Compound	Symmetry	System	Theory	Remark	Result
trigonal Ag$_{2}$F (10-10) on top of hexagonal InN (10-10)	-	-	ML-r²SCAN+rVV10 with HSE06 band edges	this method failed a lab check	electron injection barrier -0.38 eV
amorphous hafnium-silicon-nitrogen (67 at.% Hf, 17 at.% Si and 16 at.% N)	-	-	ML-r2SCAN meta-GGA	a learned potential made the glass	density 12.25 g/cm³
TiO$_{2}$ (112) (I4$_{1}$/amd) covered by L-Mg$_{2}$NF (101)	-	-	ML-r²SCAN+rVV10 with HSE06 band edges	-	valence band offset (Mg$_{2}$NF relative to TiO$_{2}$) 2.35 eV
Tl$_{2}$CaPuCl$_{8}$	P2/m	-	ML-HSE06 hybrid DFT	-	estimated band gap 1.49 eV
B$_{5}$Rh$_{2}$Ge$_{5}$	C2/m	-	ML-r2SCAN meta-GGA	-	formation energy per atom 0.02 eV/atom
monolayer InSe on Re(0001)	-	-	ML-r²SCAN+rVV10 with HSE06 band edges	this method failed a lab check	electron injection barrier 0.68 eV
PrLuO3	Pnma	-	ML-r2SCAN meta-GGA	-	electronic dielectric permittivity ε$_{el}$ (r2SCAN meta-GGA) 4.34
fcc Pt (100)/tetragonal CuAlS$_{2}$ (110) interface	-	-	ML-r²SCAN+rVV10	this method failed a lab check	work of separation 2.12 J m-2
SrMg$_{14}$VO$_{16}$	Pmmm	-	ML-r²SCAN+U	without LO-TO splitting	ω$_{max}$(Γ) 690 cm^-1
RaTa$_{2}$O$_{6}$	Fm-3m	-	ML-r2SCAN meta-GGA	-	optical dielectric constant 5.31
Mo (110) coating on litharge-structured PbO (001)	-	-	ML-r²SCAN+rVV10	this method failed a lab check	work of separation 1.04 J m-2
Ti	P6/mmm	dilute Al solute	ML-r2SCAN meta-GGA	-	enthalpy of dissolution of the solute from its elemental form -0.91 eV
two-layer Nb$_{2}$Te$_{3}$	-	-	ML-r²SCAN+rVV10	this method failed a lab check	work of separation 0.369 J m-2
monoclinic Ba$_{2}$MgSi$_{2}$O$_{7}$	-	$\mathrm{N_{O}}$	ML-HSE06 hybrid DFT	further charges may be stable	ε(0/−1) − E$_{v}$ 2.33 eV
CuAgSb$_{2}$Te$_{2}$	P3	-	ML-r²SCAN+rVV10	-	G-modulus 16.7 GPa
Ga$_{8}$CuNi$_{3}$Ru$_{6}$	R-3m	-	ML-r2SCAN meta-GGA	-	ħω_p 4.22 eV
CdGaSbS	R3m	absolute temperature 300 K	ML-r²SCAN+rVV10	-	lattice thermal conductivity κ$_{l}$ in the absence of isotopic disorder 12.7 W/mK
Na$_{4}$SO$_{5}$	P-1	-	ML-r2SCAN meta-GGA	-	CBM effective mass 0.53 m_0
C	P63/mmc	dilute Hf solute	ML-r²SCAN+rVV10	-	enthalpy of dissolution of the solute from its elemental form 5.04 eV
KBiMoSe$_{5}$	P3	-	ML-r2SCAN meta-GGA	-	formation energy per atom -0.62 eV/atom
HgInAsSe (001) surface	C2	-	ML-r2SCAN meta-GGA	-	work function 4.97 eV
Ti$_{5}$Nb	Cm	-	ML-r2SCAN meta-GGA	-	ħω_p 2.90 eV
Pnnm InS(010) on F-43m AlAs(110)	-	-	ML-r²SCAN+rVV10 with HSE06 band edges	-	valence band offset (InS relative to AlAs) -0.23 eV
MgIrO$_{3}$ (130) surface	Cmcm	-	ML-r2SCAN meta-GGA	-	energy of fluorine adsorption with the regularized-restored SCAN (r²SCAN) functional -0.75 eV